Predictions of a model fitted to DFT for possibly hypothetical materials.

Calculations on Sc$_{5}$RuAu$_{4}$ (space group I4/mmm) with ML-r²SCAN yield a plasma frequency of 5.03 eV.

With ML-r²SCAN, we obtain for Sr$_{28}$LaNi$_{28}$Sn$_{21}$Pd (space group P$\bar{3}$m1) a plasma frequency of 2.13 eV.

Calculations on NiMn$_{2}$Se$_{4}$ (space group Fd$\bar{3}$m) with ML-r²SCAN yield a plasma frequency of 2.68 eV.

Calculations on NiPd2Ge3 (space group P21/c) with ML-r²SCAN yield a plasma frequency of 4.33 eV.

Calculations on Zn$_{8}$CuAg$_{6}$IrPt$_{2}$ (space group Pm) with ML-r²SCAN yield a plasma frequency of 5.98 eV.

With ML-r²SCAN, from the Fermi surface, we obtain for LaZr$_{18}$Re$_{5}$Bi$_{7}$ (space group R3m) a mean plasma frequency of 1.56 eV.

Calculations on InTcMo2Rh2 (space group F-43m) with ML-r²SCAN+rVV10, from the Fermi surface yield a mean plasma frequency of 3.54 eV.

With ML-r²SCAN, we obtain for Au$_{3}$Mo (space group Fm$\bar{3}$m) a plasma frequency of 5.75 eV.

With ML-r²SCAN, we obtain for BaAu$_{2}$GaAl (space group P4/nmm) a plasma frequency of 4.42 eV.

Calculations on CsY$_{7}$S$_{8}$ (space group P$\bar{3}$m1) with ML-r²SCAN yield a plasma frequency of 3.75 eV.

With ML-r²SCAN, we obtain for Be4Ga2Bi (space group Cm) a plasma frequency of 5.48 eV.

Calculations on La$_{8}$RhIrPd$_{2}$ (space group P$\bar{6}$2m) with ML-r²SCAN yield a plasma frequency of 2.28 eV.

With ML-r²SCAN, from the Fermi surface, we obtain for Sc$_{2}$GeS (space group R$\bar{3}$m) a mean plasma frequency of 2.98 eV.

Calculations on Hg$_{4}$SrBi$_{3}$O$_{12}$ (space group Im$\bar{3}$m) with ML-r²SCAN yield a plasma frequency of 2.41 eV.

Calculations on Sr$_{3}$Au (space group Cmcm) with ML-r²SCAN yield a plasma frequency of 2.70 eV.

With ML-r²SCAN, we obtain for SrLaN$_{4}$ (space group C2) a plasma frequency of 3.83 eV.